# Learned estimates of DFT results for materials that may not exist (not simulated directly)

Calculations on Ag2Mg2P3 (Cmcm) with ML-r²SCAN yield an intensity reflection coefficient at 550 nm of 36.3 %.

Calculations on AsLi2 (P-62c) with ML-r²SCAN yield an intensity reflection coefficient at 550 nm of 31.5 %.

Calculations on Au4BiSn (F-43m) with ML-r²SCAN yield an intensity reflection coefficient at 550 nm of 58.6 %.

With ML-r²SCAN, we obtain for Zr3V16Zn21Mo21Br3 (P3m1) an intensity reflection coefficient at 550 nm of 56.9 %.

With ML-r²SCAN, we obtain for Al4Y (P21/c) an intensity reflection coefficient at 550 nm of 64.7 %.

Calculations on FeSrNiRh (R3m) with ML-r2SCAN+rVV10 yield an intensity reflection coefficient at 550 nm of 51.6 %.

Calculations on Al4BaLaNi5Pt5Sr4 (P4/mmm) with ML-r²SCAN yield an intensity reflection coefficient at 550 nm of 52.4 %.

Calculations on CuPt4Zn (P4/mmm) with ML-r²SCAN yield an intensity reflection coefficient at 550 nm of 63.8 %.

With ML-r²SCAN, we obtain for Al2GaMg (P4/mmm) an intensity reflection coefficient at 550 nm of 87.1 %.

With ML-r²SCAN, we obtain for As4GeSi3V4 (Pmm2) an intensity reflection coefficient at 550 nm of 51.0 %.

Calculations on Ca2Mg4Zn3Zr (P-4m2) with ML-r²SCAN yield an intensity reflection coefficient at 550 nm of 63.7 %.

Calculations on CuIn4La (Cmcm) with ML-r²SCAN yield an intensity reflection coefficient at 550 nm of 66.1 %.

Calculations on Mg4Be3Ga2Ir3 (Immm) with ML-r²SCAN yield an intensity reflection coefficient at 550 nm of 51.5 %.

Calculations on AgInTe4 (C2/m) with ML-r²SCAN yield an intensity reflection coefficient at 550 nm of 63.6 %.

With ML-r²SCAN, we obtain for GeTa2Zr (Cmcm) an intensity reflection coefficient at 550 nm of 51.6 %.

With ML-r²SCAN, we obtain for CGeHfZr (P-6m2) an intensity reflection coefficient at 550 nm of 49.6 %.

Calculations on CuGe3Mg2Pt4 (P-4m2) with ML-r²SCAN yield an intensity reflection coefficient at 550 nm of 57.9 %.

With ML-r²SCAN, we obtain for HoNi2PdScSn (Pnma) an intensity reflection coefficient at 550 nm of 50.7 %.

Calculations on Y6BiP2S3 (C2/m) with ML-r2SCAN+rVV10 yield an intensity reflection coefficient at 550 nm of 21.7 %.

Calculations on Pd15Si3Sn4W2Zn (I4/mmm) with ML-r²SCAN yield an intensity reflection coefficient at 550 nm of 60.5 %.

With ML-r2SCAN+rVV10, we obtain for La2Pd3Nb4 (I4/mmm) an intensity reflection coefficient at 550 nm of 57.4 %.

With ML-r²SCAN, we obtain for Er6Zn23 (Fm-3m) an intensity reflection coefficient at 550 nm of 59.6 %.

With ML-r²SCAN, we obtain for AuNbPd (P4/nmm) an intensity reflection coefficient at 550 nm of 58.2 %.

Calculations on AgCu5Ga8 (I-4) with ML-r²SCAN yield an intensity reflection coefficient at 550 nm of 76.3 %.

With ML-r²SCAN, we obtain for AlCu5Zn4 (P4/mmm) an intensity reflection coefficient at 550 nm of 49.4 %.

Calculations on IrLa3S2 (I4/mmm) with ML-r2SCAN+rVV10 yield an intensity reflection coefficient at 550 nm of 26.8 %.

Calculations on Mg5Sn2Zn4 (C2/m) with ML-r²SCAN yield an intensity reflection coefficient at 550 nm of 72.6 %.

With ML-r²SCAN, we obtain for Ge2MnPd7 (I4/mmm) an intensity reflection coefficient at 550 nm of 58.2 %.

With ML-r2SCAN+rVV10, we obtain for InLa4PSb2 (P2/m) an intensity reflection coefficient at 550 nm of 34.5 %.

Calculations on Sr8Au2N (C2/m) with ML-r²SCAN yield an intensity reflection coefficient at 550 nm of 49.9 %.

With ML-r2SCAN+rVV10, we obtain for Ce5InTe4 (I4/m) an intensity reflection coefficient at 550 nm of 33.4 %.

With ML-r²SCAN, we obtain for Rh11Zr5 (P4mm) an intensity reflection coefficient at 550 nm of 53.1 %.